Surrogate-model predictions

[surrogate r2SCAN+rVV10] P42/mnm MnO2(110) on P42/mnm TiO2(110): work of separation = 2.57 J/m²
[surrogate r2SCAN+rVV10] CaMgC₂O₆(213̄4) (R3̄) with a TaN(112̄0) (P6̄m2) overlayer (remark: this method failed a lab check: work of separation): work of separation = 1.24 J/m²
[surrogate r2SCAN+rVV10] NbTe₄(100) (P4/mcc) with a Pt₂Te₃(0001) (R3̄m) overlayer: work of separation = 0.33 J/m²
[surrogate r2SCAN+rVV10] Al(001) on LaPO4(010) (monazite structure) (remark: this method failed a lab check: a work of adhesion's change between two substrates): work of separation = 0.48 J/m²
[surrogate r2SCAN+rVV10] Cmmm Ta5B6(111) on Pm-3m MgPd(110): work of separation = 2.91 J/m²
[surrogate r2SCAN+rVV10] AlPO₄(0001) (P3₁21) with a Be(0001) (P6₃/mmc) overlayer (remark: this method failed a lab check: work of separation): work of separation = 0.88 J/m²
[surrogate r2SCAN+rVV10] Pnnm NiSb2(010) on I41md TaP(101): work of separation = 1.72 J/m²
[surrogate r2SCAN+rVV10] V₃Ge(110) (Pm3̄n) with a Ru₇B₃(112̄0) (P6₃mc) overlayer: work of separation = 6.37 J/m²
[surrogate r2SCAN+rVV10] Ge(110) (Fd3̄m) with a LuPd(110) (Pm3̄m) overlayer (remark: this method failed a lab check: work of separation): work of separation = 2.44 J/m²
[surrogate r2SCAN+rVV10] I4/mmm VNi3(001) on Pm-3m ScPt3(100): work of separation = 5.02 J/m²
[surrogate r2SCAN+rVV10] TmMg(110) (Pm3̄m) with a TbHg(111) (Pm3̄m) overlayer: work of separation = 2.14 J/m²
[surrogate r2SCAN+rVV10] Cd(0001)/Al₂O₃(011̄2) (corundum type) (remark: this method failed a lab check: a work of adhesion's change between two substrates): work of separation = 0.56 J/m²
[surrogate r2SCAN+rVV10] Fm-3m MgO(100) on Fm-3m LiF(100): work of separation = 0.39 J/m²
[surrogate r2SCAN+rVV10] Na₂Se(110) (Fm3̄m) with a BN(0001) (P6₃/mmc) overlayer: work of separation = 0.24 J/m²
[surrogate r2SCAN+rVV10] P63/mmc Sr(10-10) on P63/mmc Ru(10-10): work of separation = 2.66 J/m²
[surrogate r2SCAN+rVV10] AgBr(100) (Fm3̄m) with a TaP(001) (I4₁md) overlayer (remark: this method failed a lab check: work of separation): work of separation = 2.28 J/m²
[surrogate r2SCAN+rVV10] Fm-3m NaF(100) on P42/mnm SnO2(100): work of separation = 0.67 J/m²
[surrogate r2SCAN+rVV10] RuAl(110)/delafossite-type PdCoO₂(011̄2) (remark: this method has passed no lab check, and failed one on pairs that react): work of separation = 2.81 J/m²
[surrogate r2SCAN+rVV10] Co(0001) (P6₃/mmc) with a Ta₄AlC₃(0001) (P6₃/mmc) overlayer: work of separation = 4.96 J/m²
[surrogate r2SCAN+rVV10] P-3m1 Ti2O(01-11) on Cmcm KCuO2(010) (remark: this method failed a lab check: work of separation): work of separation = 4.6 J/m²
[surrogate r2SCAN+rVV10] Ho(101̄0) (P6₃/mmc) with a Na(110) (Im3̄m) overlayer: work of separation = 0.99 J/m²
[surrogate r2SCAN+rVV10] Rb₂Te(110) (Fm3̄m) with a CdS(110) (F4̄3m) overlayer: work of separation = 0.58 J/m²
[surrogate r2SCAN+rVV10] Pm-3m TiRu(110) on F-43m CdSe(110) (remark: this method failed a lab check: work of separation): work of separation = 2.09 J/m²
[surrogate r2SCAN+rVV10] F-43m AlSb(110) on F-43m InAs(110): work of separation = 1.52 J/m²
[surrogate r2SCAN+rVV10] CaZn₂P₂(101̄1) (P3̄m1) with a Ru₅Si₃(010) (Pbam) overlayer (remark: this method failed a lab check: work of separation): work of separation = 1.86 J/m²
[surrogate r2SCAN+rVV10] La₂O₂S(0001) (P3̄m1) with a Zr₂Ni(211) (I4/mcm) overlayer (remark: this method failed a lab check: work of separation): work of separation = 1.85 J/m²
[surrogate r2SCAN+rVV10] Fm-3m Ir(111) on P-6m2 TaN(11-20): work of separation = 4.35 J/m²
[surrogate r2SCAN+rVV10] Hf₃AlN(001) (Cmcm) with a LaCu₂(101̄0) (P6/mmm) overlayer: work of separation = 3.29 J/m²
[surrogate r2SCAN+rVV10] VB(010) (Cmcm) with a NbN(101̄0) (P6̄m2) overlayer: work of separation = 5.39 J/m²
[surrogate r2SCAN+rVV10] Ti(0001)/Si-terminated A15-type V₃Si(111) (remark: this method has passed no lab check, and failed one on pairs that react): work of separation = 4.35 J/m²
[surrogate r2SCAN+rVV10] Cu₆Sn₅(001) (C2/c) with an YB₁₂(100) (Fm3̄m) overlayer: work of separation = 2.16 J/m²
[surrogate r2SCAN+rVV10] Dy(0001) (P6₃/mmc) with a NbN(100) (Fm3̄m) overlayer: work of separation = 2.81 J/m²